Machine-learning estimates, not calculations

Within ML-predicted r²SCAN+rVV10, BaSrTi2O6(100) [perovskite (110)]/ZnSe(110) is found to have an ideal work of separation of 0.7 J m⁻².

Bi2OS2(001)/TiCoSb(100) was studied in ML-predicted r²SCAN+rVV10, where its ideal work of separation equals 2.1 J m⁻².

PdTe(0001)/CaSO4(001) was studied in ML-predicted r²SCAN+rVV10 (remark: this method failed a lab check: work of separation), where its ideal work of separation equals 0.3 J m⁻².

Bi(0001)/AlSb(111)B was studied in ML-predicted r²SCAN+rVV10 (remark: this method failed a lab check: work of separation), where its ideal work of separation equals 0.4 J m⁻².